Machine-learning estimates for real and hypothetical materials (not first-principles results).

Crystal  Symmetry  Case  Functional  Remark  Result
ordered Cd₀.₄Zn₀.₆O  Pmn2₁, orthorhombic  -  ML-r2SCAN  -  bulk modulus 130 GPa
Ca₅BaSe₆  C2/m, monoclinic  -  ML-r2SCAN and r2SCAN+rVV10  -  static dielectric constant 11.7
interface between V₂Ga₅ and GaAs(100)  -  -  ML-r2SCAN with HSE06 band edges  this method failed a lab check  electron barrier 0.64 eV
Fm3̄m Au(111) covered by Pnma PtGe(101)  -  -  ML-r2SCAN+rVV10  this method failed a lab check  work of separation 2.24 J/m²
interface between Na(110) and corundum-structured Ga₂O₃(0001)  -  -  ML-r2SCAN+rVV10  this method failed a lab check  work of separation 1.50 J/m²
(101) Ni₁₅NbMn₂Y₃La surface  P4/nmm, tetragonal  -  ML-r2SCAN  -  adsorption energy of C by r2SCAN 1.37 eV
CoLi₂GeS₄  I4̄2m, tetragonal  -  ML-r2SCAN and PBEsol+U  -  static dielectric constant 8.3
amorphous 38.6B₂O₃-42.5SiO₂-18.9Al₂O₃ (mol%)  -  -  ML-r2SCAN+rVV10  a learned potential made the glass  density 2.14 g/cm³
NiMo2O7  P2/c  -  ML-r2SCAN+U  without LO-TO splitting  highest zone-center phonon frequency 959 cm-1
amorphous Hf89Al11 oxynitride with 50% N  -  -  ML-r2SCAN with HSE06's shift  a learned potential made the glass; this method failed a lab check  estimated Tauc gap 3.28 eV
Fe₆Ta₂Y₂Ge₉B  P3̄, trigonal  -  ML-PBEsol  -  phonon-limited resistivity at 300 K 144 μΩ cm
(210) Cd₂HgS₃ surface  Fdd2, orthorhombic  -  ML-r2SCAN  -  surface energy 0.40 J/m2
Al₂Hf₂Sc  I4̄m2, tetragonal  -  ML-r2SCAN  -  plasma frequency 2.78 eV
PdSiSe₄  P6̄m2, hexagonal  -  ML-HSE06  -  estimated band gap 0.00 eV
Ge₂P₂S₆  P2₁/c, monoclinic  migration of the Ge interstitial, ion charge: 1, path: the easiest  ML-HSE06 on a learned potential's paths  -  migration barrier 0.59 eV
amorphous Zr₀.₆₁Si₀.₃Ca₀.₀₉O₁.₅₁N₀.₂₆₇  -  -  ML-r2SCAN+rVV10  a learned potential made the glass  Young's modulus 117 GPa
amorphous Si59Ba27B14 oxide  -  -  ML-r2SCAN  a learned potential made the glass  static dielectric constant 7.31
amorphous As₄₄Sb₈Se₄₈  -  -  ML-r2SCAN+D3  a learned potential made the glass  formation energy -0.01 eV/atom
ZnHf₂Sc  P3̄, trigonal  -  ML-r2SCAN  -  plasma frequency 2.39 eV
BiGaO3/LaAl0.25Sc0.75O3 on SrTiO3(001)  -  -  an ML model of a dielectric-dependent hybrid + spin-orbit coupling  this method failed a lab check  hole barrier from the first layer into the second 0.94 eV
K₀.₅Ag₀.₅TaSe₃–LaGa₀.₅Sc₀.₅O₃ heterointerface, pseudomorphic on SrTiO₃(001)  -  -  an ML model of a dielectric-dependent hybrid + spin-orbit coupling  this method failed a lab check  electron barrier from the first layer into the second 2.92 eV
Cu₅Pt₆As  Immm, orthorhombic  -  ML-r2SCAN  -  shear modulus 59 GPa
(111) WVTa₂ surface  Fm3̄m, cubic  -  ML-RPBE  -  adsorption energy of OH by RPBE -1.74 eV
BaSnO3/SrZr0.75Hf0.25O3 on Ca0.5Pb0.5Zr0.5Sn0.5O3(001)  -  -  an ML model of a dielectric-dependent hybrid + spin-orbit coupling  this method failed a lab check  hole barrier from the first layer into the second -0.17 eV
CuTm₂B₄O₁₀  P2₁/c, monoclinic  -  ML-HSE06  -  formation energy -2.80 eV/atom
Sr2MgSi2O7  P-421m  -  ML-r2SCAN  -  electronic permittivity by r2SCAN 2.70
RhAgSe₂  P6₃/mmc, hexagonal  -  ML-r2SCAN  -  mean electron effective mass 0.28 m_e
W₂HfO₈  P3̄1c, trigonal  Hf and W on each other's sites, charge: 0  ML-r2SCAN+rVV10  -  energy to exchange two nearby atoms 2.95 eV
(102̄) BaLiBS₃ surface  P2₁/c, monoclinic  from the bulk band edges  ML-r2SCAN  -  ionization energy 5.13 eV
amorphous SiO₂/HfO₂ gate stack with 10.9×10¹⁴ cations/cm² in its 50% Nd–50% Lu oxide dipole layer  -  -  ML-r2SCAN  a learned potential made the glass; this method failed a lab check; the HfO2 is largely crystalline  threshold shift -0.416 V
P2/c GdTaO₄(001) covered by Cmcm YGe(010), lattice match 3  -  -  ML-r2SCAN+rVV10 with HSE06 band edges  this method failed a lab check; 4f levels left out  electron barrier 0.79 eV
MnCeBa₂O₅  Cmc2₁, orthorhombic  -  ML-r2SCAN+U  -  estimated band gap 1.29 eV